Predictions of a model fitted to DFT (not first-principles results):

Calculations on Mo$_3$Te$_4$(10$\bar{1}$1) (R$\bar{3}$) on top of AlGaN$_2$(010) (Pmc2$_1$) [wurtzite (10-10)] with ML-r2SCAN+rVV10 with HSE06 band edges (remark: this method failed a lab check) yield an electron Schottky barrier of 2.5 eV.
Calculations on the Al-Rh-Pd-In compound Al$_4$RhPd$_2$In (R$\bar{3}$m, #166) with ML-r2SCAN meta-GGA yield a formation energy per atom of -0.7 eV/atom.
With ML-r2SCAN+rVV10, we obtain for amorphous Ta52Si31Ti10Hf7 oxide (remark: a learned potential made the glass) an elastic modulus (E) of 82 GPa.
With ML-r2SCAN+rVV10, we obtain for a film of Pb(001) on rhombohedral trifluoride-structured AlF$_3$(10$\bar{1}$0) (remark: this method failed a lab check) a work of separation of 0.2 J m-2.
Calculations on the Sn$_4$As$_3$/3C-SiC(110) contact with ML-r2SCAN with HSE06 band edges (remark: this method failed a lab check) yield an electron Schottky barrier of 0.5 eV.
With ML-r2SCAN+rVV10, we obtain for Mg6AsPN2 (I-42m) a formation energy per atom of -0.9 eV/atom.
Calculations on the Ba-Rh-Pd-Au compound Ba$_2$RhPdAu$_6$ (R$\bar{3}$m, #166) with ML-r2SCAN meta-GGA yield a shear modulus G of 24 GPa.
With ML-r2SCAN meta-GGA, we obtain for the (102) surface of ThWSi (Pnma) a surface energy σ of 1.8 J m-2.
With ML-r2SCAN+rVV10 with HSE06 band edges, we obtain for Pmc21 AlInN2(100) [wurtzite (11-20)] on I-42d ZnSnP2(110), fit 3 a barrier height for holes going from AlInN$_2$ to ZnSnP$_2$ of -1.0 eV.
With ML-r2SCAN meta-GGA, we obtain for Ru$_5$Co$_2$VTiZr$_3$ (I4/mmm, #139) an intraband plasma frequency of 3.4 eV.
With ML-r2SCAN+rVV10, we obtain for double-layer SnTe$_2$ (remark: this method failed a lab check) a work of separation of 0.32 J m-2.
Calculations on the neutral point defect V$_{\mathrm{O}}$ in Ac$_2$O$_2$Te (P$\bar{1}$, #2) (under oxygen-rich conditions) with ML-r2SCAN meta-GGA yield a defect formation enthalpy ΔH$_f$ of 6.8 eV.